Surrogate-model predictions

formula	theory	remark	interfacial work of separation [J/m²]
LiAlSi (100) grown on SrHfO$_{3}$ (010)	ML-predicted r²SCAN+rVV10	-	2
BaSe$_{3}$ (001) grown on polar orthorhombic ZrO$_{2}$ (100)	ML-predicted r²SCAN+rVV10	-	0.63
Nb (111) grown on AlP (100)	ML-predicted r²SCAN+rVV10	this method failed a lab check: work of separation	3.87
YGa$_{2}$ (10$\bar{1}$1) grown on ZrIr$_{3}$ (110)	ML-predicted r²SCAN+rVV10	-	4.39
LuPd (100) grown on Mo$_{3}$Te$_{4}$ (01$\bar{1}$2)	ML-predicted r²SCAN+rVV10	-	1.84
Fe$_{3}$Si (100) grown on ZrH$_{2}$ (101)	ML-predicted r²SCAN+rVV10	-	2.96
MnIr (110) grown on YH$_{2}$ (111)	ML-predicted r²SCAN+rVV10	-	2.68
P6/mmm LaGa2(0001) on R-3m B13C2(0001)	ML-predicted r²SCAN+rVV10	-	3.07
CaAg (001) grown on Ti$_{5}$Te$_{4}$ (110)	ML-predicted r²SCAN+rVV10	-	1.01
P63/mmc ZrNi3(10-11) on Fm-3m Ir(111)	ML-predicted r²SCAN+rVV10	-	4.81
CuPd (110) bonded to SrMoO$_{4}$ (001) (scheelite structure)	ML-predicted r²SCAN+rVV10	this method failed a lab check: a work of adhesion's change between two substrates	0.76
Ag (110) grown on GaAs (100)	ML-predicted r²SCAN+rVV10	this method failed a lab check: work of separation	1.43
TiN (100) grown on RuGe (100)	ML-predicted r²SCAN+rVV10	this method failed a lab check: work of separation	2.13
ZnSnO$_{3}$ (11$\bar{2}$0) grown on CaF$_{2}$ (110)	ML-predicted r²SCAN+rVV10	-	1.06
Bi$_{2}$Te$_{2}$Se (0001) grown on hexagonal CdS (0001)A	ML-predicted r²SCAN+rVV10	-	0.26
In (001) grown on ThP (100)	ML-predicted r²SCAN+rVV10	-	1.11
Pa (110) grown on TaSi$_{2}$ (0001)	ML-predicted r²SCAN+rVV10	-	3.86
Al(001) on TaN(110) (rock salt structure)	ML-predicted r²SCAN+rVV10	this method has passed no lab check, and failed one on pairs that react	3.18
Zn(0001) on Sr-ended SrSnO3(010) (orthorhombic perovskite structure)	ML-predicted r²SCAN+rVV10	this method failed a lab check: a work of adhesion's change between two substrates	0.91
Co$_{2}$Si (100) grown on CaMg$_{2}$N$_{2}$ (10$\bar{1}$1)	ML-predicted r²SCAN+rVV10	this method failed a lab check: work of separation	2.58
Pt$_{6}$Si$_{5}$ (001) grown on α-W (110)	ML-predicted r²SCAN+rVV10	-	4.65
CoGe (100) grown on Bi$_{4}$Se$_{3}$ (0001)	ML-predicted r²SCAN+rVV10	-	0.87
HgF$_{2}$ (111) grown on GaAs (111)A	ML-predicted r²SCAN+rVV10	-	2.07
Cr (110) bonded to HfC (001) (rock salt structure)	ML-predicted r²SCAN+rVV10	this method has passed no lab check, and failed one on pairs that react	3.19